1. amorphous ScSiAlOx (Sc:Si:Al = 70:21:9): ML-r2SCAN+rVV10 (remark: a learned potential made the glass) mass per unit volume 3.46 g/cm^3